Estimates for ideal, clean interfaces

Q: What does ML-predicted r2SCAN+rVV10 give for Fm-3m Al(111) on Fm-3m Co2FeAl(111)?
A: The ideal work of separation is 4.3 J/m².